Estimates for ideal, clean interfaces

cubic LaSb(100)/WC-type ZrTe(11-20) interface
functional: ML-r²SCAN+rVV10
work of separation W_sep: 0.98 J m-2

orthorhombic Zr2Se(010)/monoclinic Ba2Bi2O5(100) interface
functional: ML-r²SCAN+rVV10
remark: this method failed a lab check: work of separation
work of separation W_sep: 1.98 J m-2

hexagonal AuSn(10-11)/cubic BaSnO3(110) interface
functional: ML-r²SCAN+rVV10
remark: this method failed a lab check: work of separation
work of separation W_sep: 1.45 J m-2

monoclinic TaSe3(001)/cubic ScPt3(100) interface
functional: ML-r²SCAN+rVV10
work of separation W_sep: 1.95 J m-2

Fm-3m CoSi2(110) on I4/mcm TiSb2(101)
functional: ML-r²SCAN+rVV10
work of separation W_sep: 2.21 J m-2

L12 ThRh3(111)/hexagonal ScAl3C3(0001) interface
functional: ML-r²SCAN+rVV10
remark: this method failed a lab check: work of separation
work of separation W_sep: 2.07 J m-2

Fm-3m TiC(100) on I4/m Ti5Te4(110)
functional: ML-r²SCAN+rVV10
work of separation W_sep: 0.89 J m-2

spinel ZnAl2S4(110)/tetragonal BaSrTi2O6(100) [perovskite (110)] interface
functional: ML-r²SCAN+rVV10
work of separation W_sep: 0.68 J m-2